Q: What does ML-DFT-r2SCAN give for a neutral P monovacancy in Y2MnP3 in R-3c (P-rich)?
A: The formation energy is 1.75 eV.

Task: estimate the ML-DFT-r2SCAN result for Zr in dilute solid solution in bcc tungsten.
Answer: heat of solution ΔH_sol from the pure element 0.12 eV

Task: estimate the ML-DFT-r2SCAN result for a MnW23N48(100) slab in C222.
Answer: adsorption energy of H2O calculated with the r²SCAN functional -1.02 eV

Q: What does ML-r2SCAN+rVV10 give for Hg4PoTe3 in P-43m?
A: The B0 is 40.3 GPa.

Task: estimate the ML-r2SCAN+rVV10 result for an AgCu2PS4(102) slab in I-42m (from the bulk band edges).
Answer: E_vac − E_VBM 5.52 eV

Task: estimate the ML-DFT-r2SCAN result for Fe2AlGeSi in P4/nmm.
Answer: ħω_p 3.13 eV

Q: What does ML-r2SCAN+U give for Rb2NaCeF6 in Fm-3m?
A: The effective mass of holes is 48 m_e.

Q: What does ML-HSE06 + spin-orbit coupling give for In0.5625Al0.0625Ga0.375As/InAs0.625P0.375 on InP(001) (remark: this method failed a lab check)?
A: The conduction-band offset (second layer minus the first layer) is -0.02 eV.

Task: estimate the ML-DFT-r2SCAN result for Ti6Al10V5Cr3 in P4/mmm.
Answer: estimated band gap 0.00 eV

Task: estimate the ML-DFT-r2SCAN result for a Li4ZnTeO6(010) slab in C2 (from the bulk band edges).
Answer: E_vac − E_VBM 6.44 eV

Q: What does ML-RPBE give for an Y4Ti4Mn2Bi2O21(001) slab in P-1?
A: The E_ads(H) from RPBE is -1.13 eV.

Task: estimate the ML-DFT-r2SCAN result for Sc2NiC2 in P-3m1.
Answer: estimated band gap 0.00 eV

Q: What does ML-HSE06 on a learned potential's paths give for Ni migration by the interstitial mechanism in NiPtO3 in R-3 (charge: 2, path: the easiest)?
A: The migration barrier Em is 2.05 eV.

Q: What does ML-DFT-r2SCAN give for Ba2Nb2O7 in Cmc21?
A: The static dielectric constant κ is 56.3.

Task: estimate the ML-DFT-r2SCAN result for cobalt containing dissolved arsenic at 550 kelvin.
Answer: ΔG_seg at grain boundaries -0.58 eV

Q: What does ML-r2SCAN+U give for Fe2PoBr8 in C2/m?
A: The effective mass of holes is 6.0 m_e.

Q: What does ML-HSE06 + spin-orbit coupling give for the junction between In0.125Al0.8125Ga0.0625N and AlxGa1−xN (x = 0.6875), pseudomorphic on Al0.0625Ga0.9375N(0001) (remark: this method failed a lab check)?
A: The valence-band offset (first layer minus the second layer) is -0.04 eV.

Q: What does ML-DFT-PBEsol give for a Re4N3H(20-21) slab in P63/mmc?
A: The surface energy γ is 2.72 J/m².

Q: What does ML-r2SCAN+rVV10 give for a neutral Ag monovacancy in chalcopyrite silver indium telluride (Ag-rich)?
A: The formation energy is 0.42 eV.

Task: estimate the ML-RPBE result for the (20-1) surface of Ga2Cu2Pd15Au10 in Cm.
Answer: *OH adsorption energy ΔE from RPBE 0.65 eV

Task: estimate the ML-DFT-r2SCAN result for a (011)-oriented surface of FeSe (iron selenide) in P21/c.
Answer: E_vac − E_VBM 5.18 eV

Task: estimate the ML-r2SCAN+rVV10 result for NaCl (100) [Fm-3m] deposited on CsN3 (100) [I4/mcm] (remark: this method failed a lab check).
Answer: W_sep 0.29 J/m²

Q: What does ML-r2SCAN+rVV10 give for NaSrBr3 in R3c?
A: The effective mass of holes is 5.4 m_e.

Q: What does ML-r2SCAN+rVV10 give for KRb2In3Pb3Cl14 in P-1?
A: The effective mass of holes is 1.70 m_e.

Q: What does ML-r2SCAN+rVV10 give for LaZnInSe3 in Cmcm?
A: The shear elastic modulus is 14.1 GPa.

Q: What does ML-r2SCAN+rVV10 with HSE06 band edges give for the Pd (100)/single-layer GeS junction (remark: this method failed a lab check)?
A: The electron injection barrier is 0.99 eV.

Q: What does ML-r2SCAN with HSE06's shift give for a-Hf0.64Al0.28Ti0.08O1.86 (remark: a learned potential made the glass; this method failed a lab check)?
A: The estimated optical band gap (Tauc) is 4.39 eV.

Q: What does ML-DFT-r2SCAN give for Hf3MoB4 in Pm?
A: The ħω_p is 3.68 eV.

Q: What does ML-DFT-r2SCAN give for CuAuAl2Se4 in I-42m?
A: The static dielectric constant κ is 10.8.

Task: estimate the ML-r2SCAN+rVV10 result for PdGa in bilayer form (remark: this method failed a lab check).
Answer: work of separation W_sep 0.472 J/m²

Q: What does ML-r2SCANh give for Ca2CoVO6 in P21/c?
A: The ε_inf is 7.27.

Task: estimate the ML-r2SCAN+U result for a Li5Cu2Fe5O12(001) slab in C2.
Answer: surface energy γ 0.99 J/m²